Approximate values from a learned model for materials that may not exist (not calculations)

We ran ML-r2SCAN on the (210) surface of Hf7ZrO16 (space group P1) and found that its E_surf is 1.5 J/m².
When the (0001) B₄HInLiMg₃ surface (space group P3m1) is calculated with ML-r2SCAN, the E_surf is 0.4 J/m².
When the (001) Pd₂Pt₂Sn surface (space group C2/m) is calculated with ML-r2SCAN, the E_surf is 1.4 J/m².
We ran ML-r2SCAN on the (130) surface of KZrN (space group Cmcm) and found that its E_surf is 0.4 J/m².